Machine-learning estimates, not calculations

monoclinic zirconium dioxide, nearest-neighbor Fe_i–Fe_i pair / ML-estimated HSE06 hybrid DFT (remark: shallow levels aren't counted) / (0/2-) thermodynamic transition level above the valence band edge: 5.02 eV
HZO (HfZrO4) (space group Pc), nearest-neighbor Sc_Zr–Si_Hf pair, compositionally ordered alloy / ML-HSE06 hybrid DFT (remark: shallow levels aren't counted) / (-/2-) thermodynamic transition level above the valence band edge: 5.07 eV
gallium phosphide (GaP), nearest-neighbor Li_i–O_i pair / ML-estimated HSE06 hybrid DFT / pair binding energy for Li_i^+ + O_i^0 → (Li_i–O_i)^+ (isolated defects minus complex): 0.32 eV
gallium antimonide (GaSb), nearest-neighbor Ta_Ga–N_i pair / ML-HSE06 hybrid DFT / pair binding energy for Ta_Ga^0 + N_i^+ → (Ta_Ga–N_i)^+ (isolated defects minus complex): 0.3 eV
CaF2 (space group Fm-3m), Sn migration by the vacancy mechanism, fluorite-type, on Ca's site, paired with a vacancy of Ca, charge 0 / ML-r2SCAN meta-GGA / migration barrier: 2.4 eV
zinc-blende GaAs (space group F-43m), Ca on Ga's site next to Ga on As's site / ML-predicted HSE06 hybrid DFT (remark: shallow levels aren't counted) / (-/2-) thermodynamic transition level above the valence band edge: 1.08 eV
sapphire (aluminum oxide), nearest-neighbor P_O–Zn_Al pair / surrogate HSE06 hybrid DFT (remark: shallow levels aren't counted) / (0/-) thermodynamic transition level above the valence band edge: 3.3 eV
BeO (space group P63mc), Mo migration by the interstitial mechanism, wurtzite, charge +4 / estimated r2SCAN meta-GGA / migration barrier: 2.74 eV
diamond-cubic carbon (space group Fd-3m), diffusion of the Te_C-V_C complex, 1- charge state / ML-estimated r2SCAN meta-GGA / migration barrier: 10.07 eV
baddeleyite-type hafnia, nearest-neighbor Cu_Hf–V_Hf pair / estimated HSE06 hybrid DFT (remark: shallow levels aren't counted) / (5-/6-) thermodynamic transition level above the valence band edge: 3.04 eV
alpha-quartz SiO2 (space group P3221), vacancy of O next to interstitial Si / ML-estimated HSE06 hybrid DFT / pair binding energy for neutral pair from neutral constituents (isolated defects minus complex): 1.89 eV
zinc selenide (ZnSe), nearest-neighbor Si_Se–Na_i pair / surrogate HSE06 hybrid DFT (remark: shallow levels aren't counted) / (+/0) thermodynamic transition level above the valence band edge: 0.73 eV
zinc-blende SiGe, nearest-neighbor S_Ge–Na_i pair, compositionally ordered alloy / ML-estimated HSE06 hybrid DFT (remark: shallow levels aren't counted) / (2+/+) thermodynamic transition level above the valence band edge: 0.08 eV
hafnon (hafnium silicate), nearest-neighbor Al_Hf–Cu_i pair / ML-predicted HSE06 hybrid DFT / pair binding energy for EF at the VBM (isolated defects minus complex): 1.11 eV
alpha-quartz germania, nearest-neighbor Mg_Ge–S_O pair / ML-HSE06 hybrid DFT / pair binding energy for neutral pair from neutral constituents (isolated defects minus complex): 2.74 eV
wurtzite GaN (space group P63mc), interstitial Be next to interstitial Ga / ML-estimated HSE06 hybrid DFT / pair binding energy for EF at the CBM (isolated defects minus complex): 0.7 eV
aluminum nitride (AlN), nearest-neighbor Mo_Al–N_i pair / surrogate HSE06 hybrid DFT (remark: shallow levels aren't counted) / (+/0) thermodynamic transition level above the valence band edge: 2.33 eV
cuprite copper(I) oxide (space group Pn-3m), P_i diffusion, 5+ charge state / surrogate r2SCAN meta-GGA / migration barrier: 1.35 eV
magnesium oxide (MgO), nearest-neighbor P_O–Mg_i pair / ML-estimated HSE06 hybrid DFT / pair binding energy for P_O^- + Mg_i^0 → (P_O–Mg_i)^- (isolated defects minus complex): 0.89 eV
diamond cubic Si (space group Fd-3m), Ag on Si's site next to interstitial Cl / ML-predicted HSE06 hybrid DFT (remark: shallow levels aren't counted) / (0/-) thermodynamic transition level below the conduction band edge: 0.24 eV
indium phosphide (InP), nearest-neighbor I_P–Li_i pair / ML-HSE06 hybrid DFT / pair binding energy for I_P^2+ + Li_i^+ → (I_P–Li_i)^3+ (isolated defects minus complex): -0.62 eV
2H-WS2 (space group P63/mmc), Li on W's site next to interstitial Fe / ML-predicted HSE06 hybrid DFT (remark: shallow levels aren't counted) / (0/-) thermodynamic transition level below the conduction band edge: 1.19 eV
zircon (ZrSiO4), nearest-neighbor F_i–Fe_i pair / ML-estimated HSE06 hybrid DFT / pair binding energy for F_i^0 + Fe_i^3+ → (F_i–Fe_i)^3+ (isolated defects minus complex): 0.56 eV
rutile tin dioxide, nearest-neighbor C_O–Na_Sn pair / ML-predicted HSE06 hybrid DFT (remark: shallow levels aren't counted) / (+/-) thermodynamic transition level above the valence band edge: 2.37 eV